Values estimated by a neural network for real and hypothetical materials

Compound	Symmetry	Method	Energy of formation [eV per atom]
Sn2Pr3O8Cl	C2/c	ML-r2SCAN	-2.84
Cr4Ni4Sr3	I-43m	ML-r2SCAN	0.12
CdZr3O	Cmcm	ML-r2SCAN	-1.24
Zr2CrLaC4	Cmcm	ML-r2SCAN	-0.52
AlZr3O	Pm-3m	ML-r2SCAN+rVV10	-1.30
Zn4MnAgS8	R3m	ML-r2SCAN	-0.67
H10C10O2F3	Fddd	ML-r2SCAN+rVV10	-0.45
Mn2NdBaPo5	P-6m2	ML-r2SCAN	-0.98
Al2LiP2O7	Cmc21	ML-HSE06	-2.56
Zn9La3Ba2P7	P-6	ML-r2SCAN+rVV10	-0.90
GaSi6Bi3Sb2Pd32	C2/m	ML-r2SCAN	-0.47
AlSe3	Im-3	ML-r2SCAN	-0.43